At the ML-DFT (r2SCAN) level, tetragonal Zr21Ni5Ru3Pt7 (I4mm, no. 107) shows a lowest plasmon frequency of 14.2 eV.
According to ML-DFT (r2SCAN), monoclinic Ca4Al2Ge3P3 (C2/m, no. 12) has a lowest plasmon frequency of 14.7 eV.
At the ML-DFT (r2SCAN) level, tetragonal LaPtNi4 (I4/m, no. 87) shows a lowest plasmon frequency of 10.0 eV.
At the ML-DFT (r2SCAN) level, orthorhombic Ca6Au5As (Immm, no. 71) shows a lowest plasmon frequency of 11.0 eV.
At the ML-DFT (r2SCAN) level, hexagonal LaPt4Zn (P-6m2, no. 187) shows a lowest plasmon frequency of 12.1 eV.
At the ML-DFT (r2SCAN) level, ZnCa4 (P21/c) shows a lowest plasmon frequency of 7.6 eV.
At the ML-DFT (r2SCAN) level, Ca5Ir19P12 (P-62m) shows a lowest plasmon frequency of 21.3 eV.
At the ML-DFT (r2SCAN) level, MgGa3 (P63/mmc) shows a lowest plasmon frequency of 13.6 eV.